Crystal; Space group; Method; Result
Ag₃GaSiO₅; P1̄, No. 2; ML-PBEsol+U; static dielectric constant 10.4
Rh (110)/monolayer ZrS₂ contact; -; ML-r2SCAN+rVV10; unrelaxed work of separation 2.37 J/m²